Estimates, from a fitted model

For each compound: ML-estimated band gap [eV]; ML-estimated atomic volume [Å³]; ML-estimated electronic permittivity; ML-estimated bulk modulus [GPa]
SrLi2TiS4: 2.59 20.7 5.1 40.3
NaCS: 3.56 19.01 3.4 23.3
Lu0.58Pr0.42VO4: 3.44 13.73 4.0 125
SrInAuSe3: 1.82 26.3 7.2 37.9
CaCoOMo0.15S0.85: 1.16 15.82 6.1 78
LiNbY0.0076O2.44S0.56: 2.43 12.67 5.5 93
FSSb: 2.44 20.9 6.3 25.7
Mn0.8Cd0.2SiN2: 3.39 11.21 5.0 179
Ga1.67Cu0.33O3: 3.13 10.41 3.8 185
LaPO3: 5.44 13.80 3.7 102
In2Tl2Se5: 1.45 28.2 8 25.8
Ga0.06In0.94NaS2: 2.79 20.9 5.3 48.0
KInI0.08Cl3.92: 4.43 30.4 2.6 12.6
CsNbMoO6: 3.27 16.47 4.1 57
Eu3In0.4Bi3.6O9: 1.77 16.84 5.6 73
P1 TaAlSe3S: 1.32 23.5 7.5 30.4
Rb4CoSi2O10: 2.53 17.23 2.6 39.2
Na2SbCu: 1.06 24.5 10 28.0
AgYCO3F2: 4.43 12.14 2.9 80
HfMnSn2N4: 1.18 13.19 9 137
RbB0.1Ga0.9O2: 4.63 16.29 2.8 69
Ag1.75Na0.25HgI4: 2.21 36.9 4.9 13.8
K0.12Rb1.88TeSe10: 1.56 30.7 6.9 15.4
KAl3As2S10: 2.64 24.3 4.7 19.8
Y2MgS4: 3.31 24.2 4.8 70
Tl1.5K4.5CuTe2O10: 2.37 16.15 3.5 55
Sn0.97B0.03O2: 3.87 11.74 3.9 212
KSbO2: 2.88 19.14 3.5 28.4
MgSi0.8Sn0.2N2: 4.47 11.25 4.1 166
Pt0.04Pb0.96F2: 4.55 17.19 3.1 61
Rb2MnF5.88Cl0.12: 3.36 16.91 2.1 18.3
Rb4Sb2CdCl12: 2.98 30.8 3.3 17.3